Estimated by a model fitted to DFT

| compound | symmetry | system | functional | remark | result |
|---|---|---|---|---|---|
| α-Al2O3 | - | As on O's site next to P on O's site | ML-predicted HSE06 | - | energy gain upon As_O(+2) + P_O(+3) → As_O–P_O(+5) 0.7 eV |
| monoclinic HfO2 | P21/c | K-on-Hf substitution immediately neighbouring one H atom in an interstitial position | surrogate HSE06 | - | fixed-charge binding energy for K_Hf(+1) + H_i(+1) → K_Hf–H_i(+2) 0.17 eV |
| monoclinic ZrO2 | - | Ni_i defect as a nearest neighbour of substitutional N on the O site | ML-HSE06 | - | binding energy (positive if they attract) (N_O(+3) + Ni_i(+2) → N_O–Ni_i(+5)) -0.48 eV |
| α-quartz SiO2 | - | nearest-neighbor pair of N substituting for O and substitutional As on the O sublattice | ML-predicted HSE06 | shallow levels aren't counted | depth of the +3/+2 level below the CBM 7.48 eV |
| 4H-SiC | P63mc | Ni at an interstitial site next to substitutional Al on the Si site | ML-predicted HSE06 | - | energy released by the reaction Al_Si(-1) + Ni_i(+1) → Al_Si–Ni_i(0) 0.88 eV |